formula	symmetry	theory	r²SCAN energy gap without spin-orbit interaction [eV]
TiNa4O2S2	P-1, #2	ML-DFT (r2SCAN)	3.5
ordered Ga0.2Al0.8As	P3m1, #156	ML-DFT (r2SCAN)	1.6
Rb3Hg2Br2F5	I4/mmm	ML-DFT (r2SCAN)	1.8
K3Al10Si2AsO23	P-1	ML-DFT (r2SCAN)	4.7
Zn3Sr4F14	P-62m, #189	ML-DFT (r2SCAN)	5.7
Y2Li2Si3O10	I4/mmm, #139	ML-DFT (r2SCAN)	5.5
Fr2ZrAs2O8	P-3m1, #164	ML-DFT (r2SCAN)	4.7
PaSr2Tl3S6	C2/m, #12	ML-DFT (r2SCAN)	1.8